Calculated results with some random noise added

{"compound": "rhombohedral YOF", "system": "Ni_int(+2), unpaired electrons: 2", "method": "approximate r2SCAN", "remark": "In r2SCAN the search met a form with two or more host atoms on other elements' sites, 2.5 eV under the path's top", "migration barrier (within the (0 0 1) plane) [eV]": 3.11}